{"compound": "Zr8P4S3", "space_group": "C2/m", "method": "ML-r²SCAN", "B/G ratio": 1.95}